According to ML-r²SCAN+rVV10, LaPt2 (110) deposited on Al (110), fit 2 has a contact potential difference of -0.71 eV.
At the ML-r²SCAN+rVV10 level, Im-3m W(110) on P63/mmc Tl(0001) shows a contact potential difference of 1.35 eV.
At the ML-r²SCAN+rVV10 level, P6/mmm LaGa2(10-11) on P-6m2 WC(10-10), fit 3 shows a contact potential difference of -1.82 eV.
At the ML-r²SCAN+rVV10 level, VP (10-10) deposited on Li (100) shows a contact potential difference of 1.85 eV.
According to ML-r²SCAN+rVV10, Cr3Si (100) deposited on MoSi2 (101) has a contact potential difference of -0.96 eV.
At the ML-r²SCAN+rVV10 level, BaMoO3 (100) deposited on ZrC (100) shows a contact potential difference of -0.80 eV.
At the ML-r²SCAN+rVV10 level, TiSi (001) deposited on Ni (111) shows a contact potential difference of -1.06 eV.
According to ML-r²SCAN+rVV10, Fm-3m LaSb(100) on P-31m Ta2N(0001) has a contact potential difference of -1.05 eV.
According to ML-r²SCAN+rVV10, YP (100) deposited on Pm (0001) has a contact potential difference of 0.61 eV.
According to ML-r²SCAN+rVV10, fcc Co (111) deposited on Ti3O (10-11) has a contact potential difference of 1.68 eV.
According to ML-r²SCAN+rVV10, Cmmm Ta5B6(010) on Fm-3m Cu(111) has a contact potential difference of 0.44 eV.
At the ML-r²SCAN+rVV10 level, TaSi2 (10-10) deposited on TaP (103) shows a contact potential difference of -1.10 eV.